# Output of a DFT surrogate for known or invented materials (not calculations)

Crystal	Theory	GB segregation free energy [eV]
Rh in Ni at 450 K	ML-r²SCAN	-0.3
Tl in Cu at 900 K	ML-r²SCAN	-0.7